compound & symmetry & case & theory & remark & result \\
\hline
a-Si$_{64}$N$_{36}$ (mass density 2.652 g cm⁻³) & - & - & ML-r2SCAN & a learned potential made the glass & DC dielectric constant 13.2 \\
PdCu on 6H-SiC(000-1) & - & - & ML-r2SCAN & - & areal energy density of the interface 0.87 J m⁻² \\
orthorhombic LaNi$_2$Cu$_{10}$ & Fmmm & - & ML-r2SCAN & - & ΔE$_f$ -0.06 eV per atom \\
CuZn(110) on MgF2(100) (rutile structure) & - & - & ML-r²SCAN+rVV10 & this method failed a lab check & interfacial work of separation 0.27 J m⁻² \\
monoclinic Hf$_{28}$Sc$_{22}$Ti$_2$N$_9$ & Cm & (0 1 0) face & ML-RPBE & - & CO adsorption energy using the revised PBE functional of Hammer, Hansen and Nørskov -3.18 eV \\
tetragonal WCrNi$_{14}$ & P4/mmm & - & ML-r2SCAN & - & bulk modulus B 223 GPa \\
amorphous 57.4Al$_2$O$_3$–16.5Y$_2$O$_3$–26.1SiO$_2$ (mol%) & - & - & ML-r2SCAN & a learned potential made the glass & DC dielectric constant 9.5 \\
Fm-3m Yb(100) on Pmn21 Ag3PS4(100) & - & - & ML-r²SCAN+rVV10 with HSE06 band edges & this method failed a lab check & n-type barrier height 0.68 eV \\
trigonal lithium selenogallate & P3m1 & (11-20) face & ML-r²SCAN+rVV10 & - & ionization energy 5.64 eV \\
orthorhombic Sr$_3$La$_3$MgCo$_2$ & Immm & - & ML-r2SCAN & - & ΔE$_f$ 0.09 eV per atom \\
TiTa4Si2 & Pnnm & - & ML-r2SCAN & - & plasma frequency 2.56 eV \\
rhombohedral LaZr$_4$Te$_8$ & R-3m & neutral Va$_\text{La}$ center, La-rich & ML-r2SCAN & - & formation enthalpy 3.22 eV \\
NaMgF$_3$(010) deposited on ferroelectric orthorhombic ZrO$_2$(100) & - & - & ML-r²SCAN+rVV10 with HSE06 band edges & - & E$_v$(NaMgF$_3$) - E$_v$(ZrO$_2$) -2.33 eV \\
InP$_{1-x}$Sb$_x$ (x = 0.0625)/In$_x$Ga$_{1-x}$As (x = 0.5) heterojunction, strained to InP (001) & - & - & ML-HSE06+SOC & this method failed a lab check & E$_c$(In$_{0.5}$Ga$_{0.5}$As) - E$_c$(InP$_{0.9375}$Sb$_{0.0625}$) -0.23 eV \\
rhombohedral CsRb$_2$Au$_3$P$_2$ & R-3m & - & ML-r²SCAN+rVV10 & - & ΔE$_f$ -0.56 eV per atom \\
monoclinic Rb$_2$AlSi$_2$HgSe$_5$ & P2$_1$/m & - & ML-r2SCAN & without LO-TO splitting & highest Γ-point phonon frequency 529 cm-1 \\
FeNi3Cu & P21/m & - & ML-r2SCAN & - & shear modulus of elasticity 81 GPa \\
Nb$_{2}$Al$_{10}$Cu$_{5}$Ag$_{3}$S$_{20}$ & Cmm2 & samarium at the silver position & ML-HSE06 & further charges may be stable; 4f levels left out & (+1/0) thermodynamic transition level above the valence band edge 1.27 eV \\
monoclinic CuCr$_4$O$_{12}$ & C2 & neutral Va$_\text{O}$ center, O-rich & ML-r²SCAN+U & - & formation enthalpy 1.29 eV \\
monoclinic CaAl$_3$GeN$_5$ & P2$_1$ & (1 0 0) face & ML-r2SCAN & - & ionization energy 4.33 eV \\
ScOs & Pm-3m & - & ML-r2SCAN & - & ΔE$_f$ -0.35 eV per atom \\
cubic Lu$_3$Sc$_5$O$_{12}$ & Ia-3d & - & ML-r²SCAN, without spin-orbit coupling, over all directions & - & electron effective mass 0.87 m0 \\
orthorhombic Ta$_3$TcMo$_8$ & Immm & - & ML-r2SCAN & - & shear modulus of elasticity 122 GPa \\
monoclinic CeZnGaO$_4$ & P2/m & - & ML-r²SCANh & without LO-TO splitting & highest Γ-point phonon frequency 683 cm-1 \\
CdTeO3 & R-3 & - & ML-HSE06+D3 & - & estimated band-gap energy 4.28 eV \\
Ho5Ir3 & I4/mcm & - & ML-r2SCAN & - & plasma frequency 2.19 eV \\
tetragonal CuIn$_2$PS$_2$ & I-4m2 & (0 0 1) face, from the bulk band edges & ML-HSE06 & - & ionization energy 5.59 eV \\
orthorhombic La$_2$Pt$_3$Au$_4$ & Cmcm & - & ML-r2SCAN & - & shear modulus of elasticity 36.2 GPa \\
Li2CaS2 & P-3m1 & - & ML-r²SCAN+rVV10 & - & κ$_L$ (avg., isotopically pure, 300 K, r2SCAN-BTE) 9.1 W/m-K \\
orthorhombic Ca$_6$MoO$_{13}$ & Cmce & - & ML-r2SCAN & - & valence-band hole effective mass 4.1 m0 \\
orthorhombic tristrontium dinitride & Immm & (1 5 0) face & ML-r2SCAN & - & workfunction 2.28 eV \\
CuCo2O4 & Imma & (100) surface & ML-r²SCAN+U+rVV10 & - & ionization energy 5.84 eV \\